ML-r2SCAN+U predicts that BaCaCO3F2 in P63, no. 173 has a compression modulus of 67 GPa.
ML-DFT-r2SCAN predicts that Pd2MnSi4 in Immm, no. 71 has an intrinsic resistivity at 300 K of 36.6 μΩ-cm.
an ML model of the study of a defect (r2SCAN+rVV10, against HSE06's band edges) gives H at an interstitial site (H_{i}) in GaBe2HgCuTe5 in C2, no. 5 (remark: further charges may be stable) a defect formation energy E_f (EF at midgap, most favorable chemical potentials) of 1.67 eV.
ML-r2SCAN+U gives PuFeSc2O6 in R-3, no. 148 an electron effective mass m* of 11.5 m0.